formula  space group  case  method  remark  result
Ba2TiP4  Fdd2  Ti and Ba on each other's sites, charge: 0  ML-r2SCAN+rVV10  -  E_f (close antisite pair) 3.57 eV
PdSe(10-10) surface  P63/mmc  -  ML-RPBE  -  oxygen adsorption energy calculated with the RPBE functional 1.95 eV
amorphous Ge17As16S27Se40  -  -  ML-r2SCAN meta-GGA  a learned potential made the glass  total dielectric constant (electronic + ionic) 7.7
Ta2Co36Mo  Im-3  -  ML-r2SCAN meta-GGA  -  electrical resistivity at 300 K 33.9 μΩ-cm
Pb50Te18Se32 glass  -  -  ML-r2SCAN+rVV10  a learned potential made the glass  formation energy E_f -0.34 eV atom⁻¹
TaRh3 in contact with ZnS(001)  -  -  ML-r2SCAN with HSE06 band edges  this method failed a lab check  Schottky barrier to the conduction band 1.11 eV
P-3m1 Mg3Sb2(0001) on I41/amd YVO4(100)  -  -  ML-r2SCAN+rVV10 with HSE06 band edges  -  valence band step from YVO4 to Mg3Sb2 4.24 eV
Zr3Ti3NiAs2  P-62m  -  ML-r2SCAN meta-GGA  -  K0 143 GPa
As13Te48Se39 glass  -  -  ML-r2SCAN with HSE06's shift  a learned potential made the glass; this method failed a lab check  estimated Tauc-plot optical bandgap 0.75 eV
Al2O3–AlW interface  -  -  ML-r2SCAN meta-GGA  a learned potential made the glass; this method failed a lab check  effective gate work function φm,eff 3.74 eV
NbPtAl  Amm2  -  ML-r2SCAN meta-GGA  -  formation energy per atom -0.78 eV atom⁻¹
GdInF6  Fm-3m  -  ML-r2SCAN meta-GGA  without LO-TO splitting  maximum zone-center phonon frequency (no LO-TO splitting) 592 cm-1
CsO3SnBi  P4/nmm  temperature: 300  ML-r2SCAN meta-GGA  -  isotopically pure average lattice thermal conductivity at 300 K (r2SCAN, BTE) 1.87 W/mK
CaCe7Sc8O24  Pmm2  -  ML-HSE06 hybrid DFT  -  estimated electronic band gap 0.26 eV
hexagonal Zn(10-10)/tetragonal AlInP2(100) [zincblende (110)] stack  -  -  ML-r2SCAN+rVV10 with HSE06 band edges  this method failed a lab check  Schottky barrier to the conduction band 1.04 eV
Ca4Sb2O  I4/mmm  Fe on Ca's site, in the growth that favours it most  ML-r2SCAN+rVV10 with HSE06 band edges  further charges may be stable  E_form (EF at midgap) 1.37 eV